# Predictions of a model fitted to DFT for possibly hypothetical materials (not first-principles results)

crystal & space group & theory & mean atomic volume [Å3/atom] \\
\hline
K2Zn2O3 & P21/c & ML-r2SCAN & 15 \\